## TeO2(110) (P4_12_12) grown on C(100) (Fd-3m)
ML-r2SCAN+rVV10 with HSE06 band edges results
valence offset (film less substrate): -0.60 eV

## ZnF2(100) (P4_2/mnm) grown on Ga2O3(0001) (R-3c), coincidence cell 3
ML-r2SCAN+rVV10 with HSE06 band edges results
valence offset (film less substrate): -1.98 eV

## BaSnF6(10-10) (R-3) grown on BaS3(001) (P-42_1m)
ML-r2SCAN+rVV10 with HSE06 band edges results
valence offset (film less substrate): -5.19 eV

## PbCl2(001) (Pnma) grown on CuRhO2(10-14) (R-3m)
ML-r2SCAN+rVV10 with HSE06 band edges results
valence offset (film less substrate): -1.72 eV

## Fddd Sc2S3(001) on Pm-3m CsPbF3(110), fit 3
ML-r2SCAN+rVV10 with HSE06 band edges results
valence offset (film less substrate): 0.13 eV

## BaMgF4(010) (Cmc2_1) grown on Cu3TaTe4(110) (P-43m), coincidence cell 2
ML-r2SCAN+rVV10 with HSE06 band edges results
valence offset (film less substrate): -5.58 eV

## Sr2Nb2O7(010) (Cmc2_1) grown on BeSe(110) (F-43m)
ML-r2SCAN+rVV10 with HSE06 band edges results
valence offset (film less substrate): -3.04 eV

## K2HgO2(001) (I4/mmm) grown on Ag2BaGeS4(001) (I-42m)
ML-r2SCAN+rVV10 with HSE06 band edges results
valence offset (film less substrate): 0.13 eV

## MnSe(100) (Fm-3m) grown on RbDyS2(10-14) (R-3m)
ML-r2SCAN+rVV10 with HSE06 band edges results
remark: 4f levels left out
valence offset (film less substrate): 1.49 eV

## ZnP2(001) (P4_32_12) grown on CaCN2(01-12) (R-3m)
ML-r2SCAN+rVV10 with HSE06 band edges results
valence offset (film less substrate): 1.41 eV

## AlF3(0001) (R-3c) grown on CrN(100) (Fm-3m)
ML-r2SCAN+rVV10 with HSE06 band edges results
valence offset (film less substrate): -6.47 eV

## Ag3PO4(100) (P-43n) grown on NaScO2(10-14) (R-3m)
ML-r2SCAN+rVV10 with HSE06 band edges results
valence offset (film less substrate): 0.11 eV

## CdTe(111)B (F-43m) grown on SmSF(001) (P4/nmm)
ML-r2SCAN+rVV10 with HSE06 band edges results
remark: 4f levels left out
valence offset (film less substrate): 1.86 eV

## BaZrO3(110) (Pm-3m) grown on MnF2(100) (P4_2/mnm)
ML-r2SCAN+rVV10 with HSE06 band edges results
valence offset (film less substrate): -0.42 eV

## GdTaO4(001) (P2/c) grown on BN(110) (F-43m)
ML-r2SCAN+rVV10 with HSE06 band edges results
remark: 4f levels left out
valence offset (film less substrate): -1.77 eV

## Pnnm PtO2(010) on Pmc21 AlInN2(010) [wurtzite (10-10)], fit 3
ML-r2SCAN+rVV10 with HSE06 band edges results
valence offset (film less substrate): 0.15 eV